Neural-network predictions for real and hypothetical materials (not calculations):

At the ML-r2SCAN+U level, EuCeF6 (space group No. 166) shows an estimated fundamental gap including spin–orbit effects of 0.00 eV.
According to ML-r2SCAN, Y4BiN3 (space group No. 194) has an estimated fundamental gap including spin–orbit effects of 0.00 eV.
According to ML-r2SCAN, In5Si2Ge4 (space group No. 10) has an estimated fundamental gap including spin–orbit effects of 0.00 eV.
At the ML-r2SCAN level, La6PdAs2N (space group No. 14) shows an estimated fundamental gap including spin–orbit effects of 0.00 eV.
According to ML-r2SCAN, PrTaO4 (space group C2/c) (remark: 4f levels left out) has an estimated fundamental gap including spin–orbit effects of 4.63 eV.
At the ML-HSE06 level, KGaPo2 (space group No. 140) shows an estimated fundamental gap including spin–orbit effects of 0.31 eV.
According to ML-r2SCAN, Nb3Ag3Ir2 (space group No. 47) has an estimated fundamental gap including spin–orbit effects of 0.00 eV.
At the ML-r2SCAN level, La2Ni4GeSb3 (space group No. 44) shows an estimated fundamental gap including spin–orbit effects of 0.00 eV.
According to ML-r2SCAN+rVV10, YAu3C3 (space group P63/mmc) has an estimated fundamental gap including spin–orbit effects of 0.00 eV.
At the ML-HSEsol level, IrGe (space group No. 216) shows an estimated fundamental gap including spin–orbit effects of 0.03 eV.
According to ML-r2SCAN, Rb3Cs2AtO6 (space group C2/m) has an estimated fundamental gap including spin–orbit effects of 1.52 eV.
According to ML-r2SCAN+rVV10, Rb3La3HfTe8 (space group No. 166) has an estimated fundamental gap including spin–orbit effects of 1.09 eV.
According to ML-HSEsol, Rb3MgAg2Rh2I13 (space group No. 121) has an estimated fundamental gap including spin–orbit effects of 1.39 eV.
At the ML-HSE06 level, La2GeTe4 (space group No. 166) shows an estimated fundamental gap including spin–orbit effects of 1.42 eV.
According to ML-r2SCAN, Rb6MnTl6SiW2S16 (space group No. 2) has an estimated fundamental gap including spin–orbit effects of 1.02 eV.
At the ML-HSE06 level, V2O2(SO4)3 (space group No. 33) shows an estimated fundamental gap including spin–orbit effects of 3.14 eV.